A fitted model's guesses for known or invented materials

orthorhombic C$_{8}$H$_{18}$ClLiN$_{2}$O$_{4}$ (space group Fdd2, No. 43); ML-HSE06 hybrid DFT; estimated band gap 6.4 eV